formula  method  remark  formation energy relative to the pure elements [eV atom⁻¹]
amorphous 78ZnO-22Al₂O₃ (mol%)  ML-r2SCAN+rVV10  a learned potential made the glass  -2.23